ML estimates

| formula | space group | functional | resistivity times mean free path [×10⁻¹⁶ Ω m²] |
|---|---|---|---|
| ScNi$_{6}$Ge$_{2}$Sb$_{2}$ | P$\bar{4}$m2, No. 115 | ML-r2SCAN meta-GGA | 15 |
| TaMo$_{7}$ | Immm, No. 71 | ML-r2SCAN meta-GGA | 8 |
| LaYMgZn | P4mm, No. 99 | ML-r2SCAN meta-GGA | 20 |
| SrCaPr$_{2}$Pt | P4/mmm, No. 123 | ML-r2SCAN meta-GGA | 24 |
| Rh$_{2}$CuZn$_{3}$ | P4/mmm, No. 123 | ML-r2SCAN meta-GGA | 14 |
| Ba$_{4}$CuSi$_{3}$NiGe$_{3}$ | P$\bar{6}$2m, No. 189 | ML-r2SCAN meta-GGA | 35 |
| La$_{3}$PdPb$_{3}$ | P$\bar{3}$m1, No. 164 | ML-r²SCAN+rVV10 | 43 |
| Ca5Zr5Si9Ge6Pt5 | Cmcm | ML-r2SCAN meta-GGA | 34 |
| Ta$_{2}$Fe$_{4}$Co$_{5}$Ni | Fmm2, No. 42 | ML-r2SCAN meta-GGA | 18 |
| Os3Co2Ga3 | R3m | ML-r2SCAN meta-GGA | 15 |
| CaY$_{3}$Al$_{8}$ | R3m, No. 160 | ML-r2SCAN meta-GGA | 17 |
| Ni$_{2}$FeGa | I4/mmm, No. 139 | ML-r2SCAN meta-GGA | 8 |
| LaAg$_{4}$Ga$_{6}$ | P$\bar{6}$m2, No. 187 | ML-r2SCAN meta-GGA | 17 |
| CeAsSe | P4/nmm, No. 129 | ML-r²SCAN+rVV10 | 26 |
| LaScS$_{2}$ | R$\bar{3}$m, No. 166 | ML-r2SCAN meta-GGA | 12 |
| Ti$_{3}$WBi$_{2}$ | P4/mmm, No. 123 | ML-r2SCAN meta-GGA | 16 |